# A fitted model's guesses for known or invented materials

With ML-r²SCAN+rVV10, we obtain for P63/mmc Ru(0001) on Pnnm InS(010), fit 2 (remark: this method failed a lab check) an interfacial work of separation of 2.63 J/m2.
Calculations on Pnma GdScO3(110) on top of P2_1/m PbTi3O7(001) with ML-r²SCAN+rVV10 (remark: this method failed a lab check) yield an interfacial work of separation of 2.11 J/m2.
Calculations on I-42d CuBSe2(101) on top of Fd-3m ZnAl2S4(110) with ML-r²SCAN+rVV10 (remark: this method failed a lab check) yield an interfacial work of separation of 0.73 J/m2.
With ML-r²SCAN+rVV10, we obtain for P63/mmc Mg(10-11) on R-3m Al4C3(0001) (remark: this method failed a lab check) an interfacial work of separation of 0.77 J/m2.
Calculations on P2/c Lu2WO6(001) on top of Pm-3m BaSnO3(110), fit 2 with ML-r²SCAN+rVV10 (remark: this method failed a lab check) yield an interfacial work of separation of 2.13 J/m2.
Calculations on P31c Si3N4(10-10) on I4/mcm Ba3SiO5(001) with ML-r²SCAN+rVV10 (remark: this method failed a lab check) yield an interfacial work of separation of 2.66 J/m2.
With ML-r²SCAN+rVV10, we obtain for Pmmm KAuO2(001) on top of P6_3/mmc NiSb(10-11) (remark: this method failed a lab check) an interfacial work of separation of 0.47 J/m2.
Calculations on Fm-3m LaBi(100) on top of I4/mmm SnF4(001), fit 2 with ML-r²SCAN+rVV10 (remark: this method failed a lab check) yield an interfacial work of separation of 1.07 J/m2.
Calculations on Immm Sr2PdO3(001) on top of F-43m CuCl(110) with ML-r²SCAN+rVV10 (remark: this method failed a lab check) yield an interfacial work of separation of 0.65 J/m2.
Calculations on P-3m1 SrZn2As2(10-11) on top of I4/mmm La2O2Te(102) with ML-r²SCAN+rVV10 (remark: this method failed a lab check) yield an interfacial work of separation of 0.80 J/m2.
Calculations on P4_2/mnm Ti2N(110) on top of Fm-3m TiC(100) with ML-r²SCAN+rVV10 (remark: this method failed a lab check) yield an interfacial work of separation of 3.85 J/m2.
Calculations on P42/m La2Pd2O5(111) on Fm-3m CdF2(111) with ML-r²SCAN+rVV10 (remark: this method failed a lab check) yield an interfacial work of separation of 1.25 J/m2.
Calculations on Fm-3m LiI(100) on top of P4/nmm PrOCl(001) with ML-r²SCAN+rVV10 (remark: this method failed a lab check) yield an interfacial work of separation of 0.40 J/m2.
With ML-r²SCAN+rVV10, we obtain for Cmc2_1 Mg2PN3(100) on top of P4mm BaTiO3(100) (remark: this method failed a lab check) an interfacial work of separation of 2.51 J/m2.
Calculations on Cmc2_1 WP2(010) on top of P4_2/nmc HfO2(001) with ML-r²SCAN+rVV10 (remark: this method failed a lab check) yield an interfacial work of separation of 0.70 J/m2.
Calculations on Pnma Co2Si(001) on top of I4/m Nb21S8(100) with ML-r²SCAN+rVV10 (remark: this method failed a lab check) yield an interfacial work of separation of 3.95 J/m2.